ML estimates (not first-principles results)

Compound; Space group; Case; Theory; Remark; Result
zinc pyrovanadate; P21/c; -; ML-r²SCAN+rVV10; -; B0 107 GPa
CuZn(110) in contact with Pd-terminated PdCoO2(0001); -; -; ML-r²SCAN+rVV10; this method failed a lab check; ideal work of separation 4.42 J m-2
Ti5Nb2Mo4O7; P63/mmc; -; ML-DFT-r2SCAN; -; G 116 GPa
R-3m YOF(0001) on R3m KBrO3(11-20); -; -; ML-r²SCAN+rVV10 with HSE06 band edges; -; valence band offset Ev(YOF) − Ev(KBrO3) 0.39 eV
PbInO2; R-3m; (10-17) surface plane; ML-RPBE; -; RPBE ΔE_ads(*H) -0.24 eV
CaSnO3/PbSnO3 interface on a (001) CaTiO3 substrate; -; -; an ML model of a dielectric-dependent hybrid+SOC; this method failed a lab check; conduction band offset Ec(PbSnO3) − Ec(CaSnO3) -0.79 eV
BaAl4O7; C2/c; (010) surface plane; ML-r²SCAN+rVV10; -; VBM depth below vacuum 5.64 eV
La0.5Y0.5InO3/KTaO3 on KTaO3(001); -; -; an ML model of a dielectric-dependent hybrid+SOC; this method failed a lab check; valence band offset Ev(La0.5Y0.5InO3) − Ev(KTaO3) 0.21 eV